# ML estimates for possibly hypothetical materials (not first-principles results)

We ran ML-r2SCAN on tetragonal Ca₄Pd₂O (I4/mmm) and found that its cohesion energy is 4.0 eV/atom.

We ran ML-r2SCAN+rVV10 on tetragonal AlS (I4/mcm) and found that its cohesion energy is 4.3 eV/atom.

We ran ML-r2SCAN+rVV10 on La4RhPTe2 (P2/m) and found that its cohesion energy is 5.5 eV/atom.

When tetragonal MgRh₂SiS₆ (I4₁/amd) is calculated with ML-r2SCAN+rVV10, the cohesion energy is 4.5 eV/atom.

When tetragonal Ti₄NiAu (P4/mmm) is calculated with ML-r2SCAN, the cohesion energy is 4.8 eV/atom.

We ran ML-r2SCAN+rVV10 on Cs2AgZn(OCN)5 (Pmn21) and found that its cohesion energy is 5.2 eV/atom.

We ran ML-r2SCAN on cubic Pd₆RhSn (Fm3̄m) and found that its cohesion energy is 4.4 eV/atom.

When tetragonal Sc₄Al₂₇Zn₃Ga₁₂Au₂ (P4/mmm) is calculated with ML-r2SCAN, the cohesion energy is 3.4 eV/atom.

When monoclinic Mg₂HfZr₄TiN₈ (C2/m) is calculated with ML-r2SCAN, the cohesion energy is 6.5 eV/atom.

When tetragonal Ba₃Ca₂Co₄Pd (P4/mbm) is calculated with ML-r2SCAN, the cohesion energy is 3.3 eV/atom.

We ran ML-r2SCAN+rVV10 on monoclinic SrCuPt (P2) and found that its cohesion energy is 4.6 eV/atom.

We ran ML-r2SCAN+rVV10 on triclinic Ti₃Nb₅Bi₃Sb₃Se₁₉ (P1) and found that its cohesion energy is 4.4 eV/atom.

When tetragonal Ca₄P₂Te (I4̄2d) is calculated with ML-r2SCAN+rVV10, the cohesion energy is 4.2 eV/atom.

We ran ML-r2SCAN+rVV10 on Rb2Sc2NpS6 (C2/m) and found that its cohesion energy is 5.0 eV/atom.

We ran ML-r2SCAN+rVV10 on tetragonal Sr₃SnO (P4₂/nmc) and found that its cohesion energy is 4.2 eV/atom.

When orthorhombic HfOS (I2₁2₁2₁) is calculated with ML-r2SCAN, the cohesion energy is 6.9 eV/atom.

When NbMoSn8 (Pm-3m) is calculated with ML-r2SCAN, the cohesion energy is 3.6 eV/atom.

We ran ML-r2SCAN on Hg3As4O8 (P21/c) and found that its cohesion energy is 3.3 eV/atom.

We ran ML-r2SCAN on LaBaRh (C2/m) and found that its cohesion energy is 4.3 eV/atom.

We ran ML-r2SCAN on SnTiB6 (P4/mmm) and found that its cohesion energy is 5.7 eV/atom.

When cubic BaZn (Fd3̄m) is calculated with ML-r2SCAN, the cohesion energy is 1.8 eV/atom.

When triclinic NH₄CuTaSe₄ (P1) is calculated with ML-r2SCAN+rVV10, the cohesion energy is 3.9 eV/atom.

We ran ML-r2SCAN on Sb4O5 (I41/amd) and found that its cohesion energy is 4.0 eV/atom.

When cubic Cs₃TeS₃ (I4̄3m) is calculated with ML-r2SCAN, the cohesion energy is 2.9 eV/atom.

When hexagonal TaP (P6̄m2) is calculated with ML-r2SCAN+rVV10, the cohesion energy is 6.9 eV/atom.

We ran ML-r2SCAN+rVV10 on cubic Rb₂UTiTe₆ (Fm3̄m) and found that its cohesion energy is 3.7 eV/atom.

We ran ML-r2SCAN+rVV10 on hexagonal NaBaTaSe₄ (P6₃mc) and found that its cohesion energy is 4.6 eV/atom.

When Ca10Th4Te3P18N (Pmn21) is calculated with ML-r2SCAN+rVV10, the cohesion energy is 4.7 eV/atom.

When tetragonal HfMn₄Ge₃ (P4/mmm) is calculated with ML-r2SCAN, the cohesion energy is 4.1 eV/atom.

When trigonal HfMg₁₃NiPd₁₅Pt₁₃ (P31m) is calculated with ML-r2SCAN, the cohesion energy is 4.6 eV/atom.

When orthorhombic Sc₃AlC (Imma) is calculated with ML-r2SCAN, the cohesion energy is 5.3 eV/atom.

We ran ML-r2SCAN on cubic KBaTlSi (F4̄3m) and found that its cohesion energy is 2.6 eV/atom.